# ML estimates for possibly hypothetical materials (not first-principles results)

ML-r2SCAN shifted to the HSE06 gap predicts that Lu9Sc3GeO20 (Cmc21) has a predicted onset above band gap of 0.30 eV.